Estimates, from a fitted model

Each compound, then its ML-estimated Debye temperature θ_D [K]
magnesium germanium phosphide, 400
NdPt$_2$CO$_2$, 277
KAl0.98Ga0.02Si, 341
titanium palladium silicide (TiPdSi), 477
lanthanum osmium silicide (LaOs$_4$Si$_{12}$), 495
cadmium tin antimonide (CdSnSb$_2$), 197
Hf4Pt2O, 205
LaNiAsS, 290
calcium strontium copper phosphide (Ca$_{0.2}$Sr$_{0.8}$Cu$_3$P), 306
Se0.3Li0.7, 395
Ga$_{1.81}$V$_{0.19}$Fe$_2$ intermetallic, 409
Ga$_2$Ni$_2$Pr intermetallic, 247
TaIr2Si2, 265
ZrSe, 354
SmSbS, 262
V2H7Ru2, 532
yttrium nickel gallium carbide (YNi$_3$Ga$_{0.9}$C$_{0.1}$) (Pm$\bar{3}$m), 341
LaSiSbO, 242
Ba2GeSe2S2, 196
EuIr2Sn2, 188
Sn$_{4.92}$Pd$_{0.95}$Au$_{3.717}$Y$_{0.413}$ intermetallic, 178
Ca2Mn3P2O2, 363
BaCrP$_2$Pd, 310
gold germanide (Au$_{0.99}$Ge$_{0.01}$), 157